Surrogate-model predictions

Within ML-predicted r2SCAN+rVV10, W(110) on TaN(10−11) (ε-TaN structure) (remark: this method has passed no lab check, and failed one on pairs that react) is found to have a work of separation of 4.29 J m-2.
Within ML-predicted r2SCAN+rVV10, the TaB(111)/Ag(001) interface (remark: this method has passed no lab check, and failed one on pairs that react) is found to have a work of separation of 2.71 J m-2.
ZrS(001) [P4/nmm] on top of Ti₆O(0001) [P-31c] was studied in ML-predicted r2SCAN+rVV10, where its work of separation equals 3.04 J m-2.
TlBr(110) [Pm-3m] on top of SiS₂(100) [Ibam] was studied in ML-predicted r2SCAN+rVV10, where its work of separation equals 0.16 J m-2.
P6/mmm NbAu2(11-20) on Fm-3m Co2MnGe(100) was studied in ML-predicted r2SCAN+rVV10, where its work of separation equals 4.08 J m-2.
P6/mmm YCo5(10-10) on R-3m LiCoO2(0001) was studied in ML-predicted r2SCAN+rVV10 (remark: this method failed a lab check: work of separation), where its work of separation equals 1.55 J m-2.
Pbcn V2C(010) on I4/mcm Hf2Si(211) was studied in ML-predicted r2SCAN+rVV10, where its work of separation equals 4.35 J m-2.
Er(10-11) [P6₃/mmc] on top of CaF₂(111) [Fm-3m] was studied in ML-predicted r2SCAN+rVV10 (remark: this method failed a lab check: work of separation), where its work of separation equals 0.89 J m-2.
Within ML-predicted r2SCAN+rVV10, Pa-3 ZnSe2(100) on F-43m GaSb(110) is found to have a work of separation of 0.45 J m-2.
Within ML-predicted r2SCAN+rVV10, Pm-3m BaNbO3(100) on R3m Sb2TeSe2(0001) (remark: this method failed a lab check: work of separation) is found to have a work of separation of 0.89 J m-2.
FePt(001) [P4/mmm] on top of Ba₂Bi₂O₅(100) [P2₁/c] was studied in ML-predicted r2SCAN+rVV10 (remark: this method failed a lab check: work of separation), where its work of separation equals 1.66 J m-2.
Within ML-predicted r2SCAN+rVV10, Pnma IrSi(011) on P21212 Pd7Se4(010) is found to have a work of separation of 2.64 J m-2.
Within ML-predicted r2SCAN+rVV10, ZrSi₂(021) [Cmcm] on top of SrTa₂O₆(100) [Pnma] (remark: this method failed a lab check: work of separation) is found to have a work of separation of 0.88 J m-2.
Within ML-predicted r2SCAN+rVV10, CaGa₂As₂(10-14) [R-3m] on top of InSbS₃(001) [Pnma] is found to have a work of separation of 0.86 J m-2.
Re(10-10) [P6₃/mmc] on top of Ir₃Si₄(100) [Pnma] was studied in ML-predicted r2SCAN+rVV10, where its work of separation equals 4.12 J m-2.
Pm-3m MgPd(111) on F-43m ZnS(110) was studied in ML-predicted r2SCAN+rVV10 (remark: this method failed a lab check: work of separation), where its work of separation equals 1.4 J m-2.
Within ML-predicted r2SCAN+rVV10, Li(110) [Im-3m] on top of V₃Ge(110) [Pm-3n] is found to have a work of separation of 2.17 J m-2.
Pnma PdGe(011) on P4/nmm BiOF(001) was studied in ML-predicted r2SCAN+rVV10 (remark: this method failed a lab check: work of separation), where its work of separation equals 0.45 J m-2.
I4/mmm TiAl3(101) on Fd-3m MgCu2(111) was studied in ML-predicted r2SCAN+rVV10, where its work of separation equals 3.21 J m-2.
CoSi₂(111) [Fm-3m] on top of V(110) [Im-3m] was studied in ML-predicted r2SCAN+rVV10, where its work of separation equals 4.46 J m-2.
Al(111) [Fm-3m] on top of CaI₂(0001) [P-3m1] was studied in ML-predicted r2SCAN+rVV10 (remark: this method failed a lab check: work of separation), where its work of separation equals 0.21 J m-2.
Within ML-predicted r2SCAN+rVV10, P42/mnm RuO2(100) on P4/mbm Ta3B2(100) is found to have a work of separation of 4.49 J m-2.
Within ML-predicted r2SCAN+rVV10, Nb₆C₅(110) [C2/m] on top of Rh(100) [Fm-3m] is found to have a work of separation of 4.36 J m-2.
the Ta-terminated tungsten carbide-structured TaN(10−11)/AgMg(110) interface was studied in ML-predicted r2SCAN+rVV10 (remark: this method has passed no lab check, and failed one on pairs that react), where its work of separation equals 2.77 J m-2.
Within ML-predicted r2SCAN+rVV10, ZrRh₃(111) [Pm-3m] on top of Ta₂AlC(0001) [P6₃/mmc] is found to have a work of separation of 5.59 J m-2.
Within ML-predicted r2SCAN+rVV10, Ti(0001) [P6₃/mmc] on top of LaMg(111) [Pm-3m] is found to have a work of separation of 2.58 J m-2.
Hf₃Al₃C₅(0001) [P6₃/mmc] on top of SnF₄(001) [I4/mmm] was studied in ML-predicted r2SCAN+rVV10 (remark: this method failed a lab check: work of separation), where its work of separation equals 3.81 J m-2.
Within ML-predicted r2SCAN+rVV10, Nb₂Se(100) [C2/m] on top of LaMg₃(111) [Fm-3m] is found to have a work of separation of 1.7 J m-2.
Co₂AlSi₂(0001) [P-3m1] on top of AlAs(110) [F-43m] was studied in ML-predicted r2SCAN+rVV10 (remark: this method failed a lab check: work of separation), where its work of separation equals 1.32 J m-2.
Within ML-predicted r2SCAN+rVV10, Ho(0001) [P6₃/mmc] on top of NdAlO₃(0001) [R-3c] (remark: this method failed a lab check: work of separation) is found to have a work of separation of 2.24 J m-2.
Within ML-predicted r2SCAN+rVV10, PrN(100) [Fm-3m] on top of TiO₂(100) [P4₂/mnm] is found to have a work of separation of 0.9 J m-2.
Within ML-predicted r2SCAN+rVV10, Pd₄Se(110) [P-42₁c] on top of NdCd(100) [Pm-3m] is found to have a work of separation of 4.11 J m-2.